Estimates for ideal, clean interfaces

| formula | theory | remark | work of interfacial separation [J m⁻²] |
|---|---|---|---|
| C2/m TaSb2(10-1) on R-3m Sb2Te2Se(0001) | estimated r²SCAN+rVV10 | this method failed a lab check: work of separation | 0.3 |
| I4/m Nb5Se4(110) on I41/amd Sn(110) | estimated r²SCAN+rVV10 | - | 0.9 |